Surrogate-model predictions

| Compound | Case | Functional | Result |
|---|---|---|---|
| SiC | N_int^+2, 3C | estimated r2SCAN | migration barrier 2.42 eV |
| zinc-blende ZnTe | diffusing C interstitials carrying total charge +2 | ML-predicted HSE06 | hopping barrier for long-range diffusion 0.85 eV |